Calculated results with some random noise added

approximate HSE run on 4H-SiC (P63mc), Mg on Si's site next to a vacancy of Si (remark: Mg_Si–v_Si(-1) can rearrange into a lower defect; the host may rearrange around Mg_Si–v_Si(-1); Mg_Si–v_Si(-2) can rearrange into a lower defect; Mg_Si–v_Si can rearrange into a lower defect) finished: (-/2-) thermodynamic transition level below the conduction band edge = 1.52 eV